Estimates, from a fitted model

compound | ML-estimated band gap energy [eV]
Ag2CuI4, 2.02
Co1 La2 O6 Se1, 2.61
sodium strontium magnesium arsenide NaSr0.3Mg0.7As (P4/nmm), 1.20
InAg1.75Bi5.67Er0.08Se11, 0.66
FeAgTe0.05Se1.95, 0.34
KSmSiSe4, 2.60
Ba3Si0.9Ge0.1O, 0.55
Li1.25ZnAg0.75SnS4, 2.41